Learned estimates of DFT results for possibly hypothetical materials (not first-principles results).

According to ML-r2SCAN with HSE06 band edges, V_Pd in Na4PdP2S8 (space group P-1) (remark: further charges may be stable) has a transition level above valence band (0/-1) of 1.1 eV.